Neural-network predictions for known or invented materials:

ScPt deposited on InP(110); ML-r²SCAN with HSE06 band edges (remark: this method failed a lab check); barrier height ΦBn 0.18 eV
Ba3Sn8P14 in P21/c; ML-r²SCAN; CBM effective mass 0.64 mₑ
amorphous Nb0.6P0.4O2.5 on InGaAs2; ML-r²SCAN with hybrid band edges (remark: a learned potential made the glass; this method failed a lab check); conduction-band offset ΔEc (Nb0.6P0.4O2.5 relative to InGaAs2) 1.69 eV
cobalt in Fm-3m, dilute-limit Ge incorporation; ML-r²SCAN; dissolution energy from the elemental solute -0.37 eV
amorphous SiO2/HfO2 interface modified by an oxide layer of 75 at.% Nb and 25 at.% Y on a cation basis; ML-r²SCAN (remark: a learned potential made the glass; this method failed a lab check; the HfO2 is largely crystalline); Vth change -0.183 V
magnesium in ruthenium at 850 K; ML-r²SCAN; free energy of grain boundary segregation -0.56 eV
Ta3N2 in C2/m; ML-HSE; estimated E_gap 0.00 eV
strontium gallate in Cmcm, N_O defect; ML-HSE (remark: further charges may be stable); (+/0) CTL above the VBM 1.14 eV